Surrogate-model predictions for materials that may not exist (not first-principles results).

| compound | space group | functional | resistivity ρ at 300 K [μΩ cm] |
|---|---|---|---|
| HfNbCAs | P-6m2 | ML-r²SCAN | 23 |